# Properties predicted by machine learning for materials that may not exist (not first-principles results)

[ML-r²SCAN] (U,Te)O_x-inserted amorphous SiO2/HfO2 (inserted cations: 75% U, 25% Te) (remark: a learned potential made the glass; this method failed a lab check; the HfO2 is largely crystalline): ΔV_T = -0.391 V